{"formula": "Rh(100)/1L-WS₂ contact", "xc": "ML-r2SCAN+rVV10", "work of adhesion W_adh for rigid separation [J m⁻²]": 1.66}
{"formula": "Sb(0001)/1L-WSi₂N₄ contact", "xc": "ML-r2SCAN+rVV10", "work of adhesion W_adh for rigid separation [J m⁻²]": 0.25}
{"formula": "Y(101̄0)/1L-ZrS₂ contact", "xc": "ML-r2SCAN+rVV10", "work of adhesion W_adh for rigid separation [J m⁻²]": 3.11}
{"formula": "monolayer SnS on Pb(111)", "xc": "ML-r2SCAN+rVV10", "work of adhesion W_adh for rigid separation [J m⁻²]": 0.47}
{"formula": "Co(0001)/1L-GaSe contact", "xc": "ML-r2SCAN+rVV10", "work of adhesion W_adh for rigid separation [J m⁻²]": 0.81}
{"formula": "monolayer WSi2N4 on Ru(0001)", "xc": "ML-r2SCAN+rVV10", "work of adhesion W_adh for rigid separation [J m⁻²]": 0.50}
{"formula": "monolayer PbI2 on Ti(10-11)", "xc": "ML-r2SCAN+rVV10", "work of adhesion W_adh for rigid separation [J m⁻²]": 2.92}
{"formula": "monolayer GaSe on TiC(100)", "xc": "ML-r2SCAN+rVV10", "work of adhesion W_adh for rigid separation [J m⁻²]": 0.40}
{"formula": "Ti₃C₂Cl₂/1L-GaTe contact", "xc": "ML-r2SCAN+rVV10", "work of adhesion W_adh for rigid separation [J m⁻²]": 0.21}
{"formula": "monolayer MoSi2N4 on HfSiS", "xc": "ML-r2SCAN+rVV10", "work of adhesion W_adh for rigid separation [J m⁻²]": 0.32}
{"formula": "Au(100)/1L-Bi₂Se₃ contact", "xc": "ML-r2SCAN+rVV10", "work of adhesion W_adh for rigid separation [J m⁻²]": 0.76}
{"formula": "W(100)/1L-MoSe₂ contact", "xc": "ML-r2SCAN+rVV10", "work of adhesion W_adh for rigid separation [J m⁻²]": 2.07}
{"formula": "Al(110)/1L-TiS₃ contact", "xc": "ML-r2SCAN+rVV10", "work of adhesion W_adh for rigid separation [J m⁻²]": 2.09}
{"formula": "Ca₂N/1L-PtS₂ contact", "xc": "ML-r2SCAN+rVV10", "work of adhesion W_adh for rigid separation [J m⁻²]": 2.19}
{"formula": "CoSi₂(111)/1L-SnS contact", "xc": "ML-r2SCAN+rVV10", "work of adhesion W_adh for rigid separation [J m⁻²]": 0.79}
{"formula": "Zn(101̄0)/1L-antimonene contact", "xc": "ML-r2SCAN+rVV10", "work of adhesion W_adh for rigid separation [J m⁻²]": 0.43}
{"formula": "monolayer GeSe on Ru(10-10)", "xc": "ML-r2SCAN+rVV10", "work of adhesion W_adh for rigid separation [J m⁻²]": 3.93}
{"formula": "RhTe₂/1L-MoSe₂ contact", "xc": "ML-r2SCAN+rVV10", "work of adhesion W_adh for rigid separation [J m⁻²]": 0.33}
{"formula": "TaS₂/1L-Bi₂Te₃ contact", "xc": "ML-r2SCAN+rVV10", "work of adhesion W_adh for rigid separation [J m⁻²]": 0.29}
{"formula": "monolayer PtSe2 on Al(100)", "xc": "ML-r2SCAN+rVV10", "work of adhesion W_adh for rigid separation [J m⁻²]": 0.62}
{"formula": "HfTe₂/1L-SnSe contact", "xc": "ML-r2SCAN+rVV10", "work of adhesion W_adh for rigid separation [J m⁻²]": 0.33}
{"formula": "RhTe₂/1L-PtS₂ contact", "xc": "ML-r2SCAN+rVV10", "work of adhesion W_adh for rigid separation [J m⁻²]": 0.34}
{"formula": "MoSi₂(110)/1L-GaTe contact", "xc": "ML-r2SCAN+rVV10", "work of adhesion W_adh for rigid separation [J m⁻²]": 0.81}
{"formula": "monolayer GeSe on TiC(100)", "xc": "ML-r2SCAN+rVV10", "work of adhesion W_adh for rigid separation [J m⁻²]": 0.90}
{"formula": "NiAl(110)/1L-PdSe₂ contact", "xc": "ML-r2SCAN+rVV10", "work of adhesion W_adh for rigid separation [J m⁻²]": 2.63}
{"formula": "IrTe₂/1L-HfSe₂ contact", "xc": "ML-r2SCAN+rVV10", "work of adhesion W_adh for rigid separation [J m⁻²]": 0.28}
{"formula": "Cu(111)/1L-SnS₂ contact", "xc": "ML-r2SCAN+rVV10", "work of adhesion W_adh for rigid separation [J m⁻²]": 1.96}
{"formula": "TiC(100)/1L-MoSi₂N₄ contact", "xc": "ML-r2SCAN+rVV10", "work of adhesion W_adh for rigid separation [J m⁻²]": 0.39}
{"formula": "Co(101̄0)/1L-ZrSe₃ contact", "xc": "ML-r2SCAN+rVV10", "work of adhesion W_adh for rigid separation [J m⁻²]": 2.29}
{"formula": "Cu(111)/1L-ZrS₃ contact", "xc": "ML-r2SCAN+rVV10", "work of adhesion W_adh for rigid separation [J m⁻²]": 1.50}
{"formula": "NiSi₂(110)/1L-MoS₂ contact", "xc": "ML-r2SCAN+rVV10", "work of adhesion W_adh for rigid separation [J m⁻²]": 0.37}
{"formula": "Cd(101̄0)/1L-ZrNCl contact", "xc": "ML-r2SCAN+rVV10", "work of adhesion W_adh for rigid separation [J m⁻²]": 0.29}